Estimates for ideal, clean interfaces

Task: estimate the ML-estimated r2SCAN+rVV10 result for thallium(0001) bonded to Ti-terminated titanium tin carbide (0001) (211 MAX structure) (remark: this method has passed no lab check, and failed one on pairs that react).
Answer: W_sep 2.32 J m⁻²

Q: What does ML-estimated r2SCAN+rVV10 give for Cmcm Pd3S(001) on P6/mmm ZrB2(0001)?
A: The W_sep is 4.55 J m⁻².

Task: estimate the ML-estimated r2SCAN+rVV10 result for ruthenium(0001) bonded to ruthenium dioxide (100) (rutile structure) (remark: this method has passed no lab check, and failed one on pairs that react).
Answer: W_sep 2.94 J m⁻²

Task: estimate the ML-estimated r2SCAN+rVV10 result for iron(110) bonded to dinickel silicide (100) (Co2Si structure) (remark: this method has passed no lab check, and failed one on pairs that react).
Answer: W_sep 4.31 J m⁻²

Q: What does ML-estimated r2SCAN+rVV10 give for a film of tetragonal barium orthoplumbate (110) on cubic cesium bromide (110)?
A: The W_sep is 0.42 J m⁻².

Q: What does ML-estimated r2SCAN+rVV10 give for P212121 Ag2GeO3(011) on P42/mnm SnO2(100)?
A: The W_sep is 1.38 J m⁻².

Task: estimate the ML-estimated r2SCAN+rVV10 result for a film of cubic indium antimonide (110) on α-ThSiO4(100).
Answer: W_sep 0.73 J m⁻²

Q: What does ML-estimated r2SCAN+rVV10 give for a film of body-centered tetragonal indium(110) on tetragonal BaZrN2(001) (remark: this method failed a lab check: work of separation)?
A: The W_sep is 0.8 J m⁻².